Machine-learning estimates, not calculations

Ti2C(100) (Fd-3m)/TbAs(100) (Fm-3m) interface | ML-predicted r2SCAN+rVV10 | work of separation 2.34 J/m²
TiSe(10-10) (P63/mmc)/Ti2O3(11-20) (R-3c) interface | ML-predicted r2SCAN+rVV10 | work of separation 1 J/m²
Sc2C(0001) (P-3m1)/Th(110) (Fm-3m) interface | ML-predicted r2SCAN+rVV10 | work of separation 1.95 J/m²
Rh(110) (Fm-3m)/Sr3P4(100) (Fdd2) interface | ML-predicted r2SCAN+rVV10 (remark: this method failed a lab check: work of separation) | work of separation 3.63 J/m²
Pm-3m ErMg(110) on Imma Ca3GeO(121) | ML-predicted r2SCAN+rVV10 (remark: this method failed a lab check: work of separation) | work of separation 1.18 J/m²
P6/mmm NbB2(10-11) on Fm-3m CdF2(110) | ML-predicted r2SCAN+rVV10 (remark: this method failed a lab check: work of separation) | work of separation 1.18 J/m²
Ti3Al(20-21) (P63/mmc)/BaZrO3(110) (Pm-3m) interface | ML-predicted r2SCAN+rVV10 (remark: this method failed a lab check: work of separation) | work of separation 2.11 J/m²
YAg(111) (Pm-3m)/TiRe(110) (Pm-3m) interface | ML-predicted r2SCAN+rVV10 | work of separation 3.17 J/m²
P-3m1 Ti2O(0001) on Pnnm OsP2(010) | ML-predicted r2SCAN+rVV10 (remark: this method failed a lab check: work of separation) | work of separation 5.61 J/m²
Li(110) on top of Al-terminated LiAlO2(101) | ML-predicted r2SCAN+rVV10 (remark: this method failed a lab check: a work of adhesion's change between two substrates) | work of separation 1.98 J/m²
Bi(0001) on top of CeO2(110) | ML-predicted r2SCAN+rVV10 (remark: this method failed a lab check: a work of adhesion's change between two substrates) | work of separation 0.47 J/m²
Fm-3m CaF2(110) on Cc Cu2GeSe3(010) | ML-predicted r2SCAN+rVV10 | work of separation 0.67 J/m²